{"compound": "orthorhombic In4CuO", "space_group": "Cmcm, No. 63", "method": "ML-r²SCAN", "lowest plasmon [eV]": 11.8}